These calculated values have been blurred a little, so none is exact

gallium nitride (GaN), In atom occupying a Ga lattice site next to the Ga vacancy by approximate HSE (remark: In_Ga–v_Ga can rearrange into a lower defect) => association energy ((In$_\text{Ga}$–V$_\text{Ga}$)$^{-}$ from In$_\text{Ga}^{0}$ + V$_\text{Ga}^{-}$, energy cost of separating the pair) -0.02 eV
aluminum nitride (AlN), O atom occupying a N lattice site next to a Si atom occupying an Al lattice site by approximate HSE => association energy ((O$_\text{N}$–Si$_\text{Al}$)$^{0}$ from O$_\text{N}^{-}$ + Si$_\text{Al}^{+}$, energy cost of separating the pair) 1.52 eV
monoclinic HfO2 (P21/c), Sc on Hf's site next to a vacancy of O by approximate HSE => association energy ((Sc$_\text{Hf}$–V$_\text{O}$)$^{2+}$ from Sc$_\text{Hf}^{0}$ + V$_\text{O}^{2+}$, energy cost of separating the pair) 0.82 eV
bixbyite In2O3 (Ia-3), Zr on In's site next to a vacancy of In by approximate HSE => association energy ((Zr$_\text{In}$–V$_\text{In}$)$^{2-}$ from Zr$_\text{In}^{+}$ + V$_\text{In}^{3-}$, energy cost of separating the pair) 1.16 eV
4H-SiC (P63mc), S on C's site next to interstitial C by approximate HSE (remark: S_C–C_i(0) has rearranged away from the named sites; S_C–C_i(-1) has rearranged away from the named sites) => (0/-) level relative to the valence band maximum 3.22 eV
rhombohedral lithium tantalate (R3c), Cu$_\text{i}$ migration, singly positive by approximate r²SCAN => migration energy in the (0 0 1) plane 0.82 eV
monoclinic ZrO2 (P21/c), F on O's site next to interstitial H by approximate HSE => association energy (E$_F$ at midgap, energy cost of separating the pair) -0.21 eV
C-type scandium oxide, Mg atom occupying a Sc lattice site next to a N atom occupying an O lattice site by approximate HSE => association energy ((Mg$_\text{Sc}$–N$_\text{O}$)$^{0}$ from Mg$_\text{Sc}^{-}$ + N$_\text{O}^{+}$, energy cost of separating the pair) 0.33 eV
gallium arsenide (GaAs), Cu atom occupying a Ga lattice site next to a N atom occupying an As lattice site by approximate HSE => association energy ((Cu$_\text{Ga}$–N$_\text{As}$)$^{2-}$ from Cu$_\text{Ga}^{2-}$ + N$_\text{As}^{0}$, energy cost of separating the pair) 0.39 eV
HfZrO4 (Pc), Ga on Hf's site next to W on Hf's site, an ordered alloy by approximate HSE (remark: some electrons of Ga_Hf–W_Hf(-4) may be the host's own; a level of Ga_Hf–W_Hf may be missing) => (2-/4-) level relative to the valence band maximum 5.29 eV
beta-silicon nitride (P6$_3$/m), P atom occupying a Si lattice site next to H at an interstitial site by approximate HSE => association energy (neutral pair from neutral constituents, energy cost of separating the pair) 3.47 eV
α-alumina, Hf atom occupying an Al lattice site next to a Hf atom occupying an Al lattice site by approximate HSE (remark: some electrons of Hf_Al–Hf_Al(-3) may be the host's own; some electrons of Hf_Al(-2) may be the host's own) => association energy ((Hf$_\text{Al}$–Hf$_\text{Al}$)$^{3-}$ from Hf$_\text{Al}^{2-}$ + Hf$_\text{Al}^{-}$, energy cost of separating the pair) 1.99 eV
zinc-blende InP (F-43m), S on P's site next to Si on In's site by approximate HSE => (2+/+) level relative to the valence band maximum 1.86 eV
alpha-quartz silica (P3$_2$21), C atom occupying a Si lattice site next to a F atom occupying an O lattice site by approximate HSE (remark: the host may rearrange around F_O(0)) => association energy ((C$_\text{Si}$–F$_\text{O}$)$^{0}$ from C$_\text{Si}^{0}$ + F$_\text{O}^{0}$, energy cost of separating the pair) 2.65 eV
bulk 2H-tungsten diselenide (P6$_3$/mmc), Zr$_\text{i}$ migration, doubly positive, unpaired electrons: 2 by approximate r²SCAN (remark: r2SCAN's barrier changed by -0.15 eV from the smaller supercell to the larger, so it may not be converged in the cell's size) => migration energy in the (0 0 1) plane 0.98 eV
Y2O3 (Ia-3), H migration by the interstitial mechanism, bixbyite, charge -1 by approximate r²SCAN (remark: The lowest form's or the saddle's largest moves, in the smaller cell and then in HSE06, add up to over 0.8 Å, so HSE06's value is less sure) => 3D migration barrier 1.58 eV
gallium phosphide (GaP), Zn atom occupying a Ga lattice site next to H at an interstitial site by approximate HSE => association energy (neutral pair from neutral constituents, energy cost of separating the pair) 2.63 eV
silicon (Si), substitutional Sb dopant next to a substitutional Zn dopant by approximate HSE => association energy (E$_F$ at the CBM, energy cost of separating the pair) 1.25 eV
HfSiO4 (I41/amd), Be migration by the interstitial mechanism, zircon-type, charge +2 by approximate r²SCAN => migration energy barrier along the [0 0 1] direction 0.08 eV
beta-gallium oxide, C atom occupying an O lattice site next to a Cl atom occupying an O lattice site by approximate HSE (remark: C_O–Cl_O(+5) may not be converged; the host may rearrange around C_O–Cl_O(+5)) => association energy ((C$_\text{O}$–Cl$_\text{O}$)$^{5+}$ from C$_\text{O}^{4+}$ + Cl$_\text{O}^{+}$, energy cost of separating the pair) -1.31 eV
hexagonal boron nitride (P6$_3$/mmc), P$_\text{i}$ migration, singly negative by approximate HSE => migration energy in the (0 0 1) plane 0.33 eV
ordered crystalline IGZO (P2/m), As$_\text{i}$ migration, triply positive by approximate HSE => migration energy barrier along the [0 1 0] direction 1.36 eV
anatase titanium dioxide (I4$_1$/amd), Au$_\text{i}$ migration, triply positive by approximate HSE => 3D migration barrier 2.11 eV
hexagonal lanthanum oxide (P$\bar{3}$m1), O self-interstitial next to an O self-interstitial by approximate HSE => (2+/0) level relative to the valence band maximum 0.74 eV
α-quartz germanium dioxide (P3$_1$21), Pt$_\text{i}$ migration, net charge 0 by approximate r²SCAN => migration energy barrier along the [0 0 1] direction 0.97 eV
magnesium oxide (MgO), N atom occupying an O lattice site next to a Na atom occupying a Mg lattice site by approximate HSE => association energy (neutral pair from neutral constituents, energy cost of separating the pair) 1.27 eV
garnet YAG (Ia$\bar{3}$d), vacancy-assisted diffusion of substitutional Cl on O sites, singly positive by approximate r²SCAN (remark: At the highest saddle the closed shell isn't the lowest electronic state) => 3D migration barrier 4.04 eV
2H-WS2 (P63/mmc), Cl on S's site next to a vacancy of S by approximate HSE => association energy (neutral pair from neutral constituents, energy cost of separating the pair) 1.02 eV
fluorite-type nickel disilicide (Fm$\bar{3}$m), vacancy-assisted diffusion of substitutional Nb on Ni sites by approximate r²SCAN (remark: The r2SCAN search in 96 sites also met a path whose top is at only about 2.6 eV) => 3D migration barrier 3.25 eV
germanium (Ge), Sb–vacancy pair (E center) by approximate HSE => association energy (neutral pair from neutral constituents, energy cost of separating the pair) 1.75 eV
Cu2O (Pn-3m), vacancy of O next to a vacancy of O by approximate HSE => (0/-) level relative to the valence band maximum 2.1 eV
tetragonal strontium titanate, Al atom occupying a Ti lattice site next to a F atom occupying an O lattice site by approximate HSE (remark: sensitive to the host's soft mode; the perfect host can distort, which the reference lacks) => association energy (E$_F$ at midgap, energy cost of separating the pair) 0.19 eV